ML estimates for real and hypothetical materials

CeB4O6(OH)2Cl (Cc) by ML-r²SCAN+U => gap slope with pressure 3 meV/GPa
Cd4Mg2Ca2RaSb6 (C2/m) by ML-r2SCAN meta-GGA => mean longitudinal polar phonon 17.5 meV
GaRhCrAl (R3) by ML-r2SCAN meta-GGA => colour CIELAB (L*) 74.9
Au12Pt2Sn3Cu7Ga6 (R3) by ML-r2SCAN meta-GGA => interband ε2 (0.75 eV) 84
Sc2Ca2SiO7 (Cmcm) by ML-r2SCAN meta-GGA => vibrational free energy (600 K) -28 meV/atom
AlPd6V (P4/mmm) by ML-r2SCAN meta-GGA => daylight through a 10 nm film 13.4 %
SrLa2CuSiPd2 (C2/m) by ML-r²SCAN+rVV10 => interband ε2 (1.25 eV) 23.9
Ra2CaO3 (P-3m1) by ML-r2SCAN meta-GGA => predicted gap slope with log volume 1.93 eV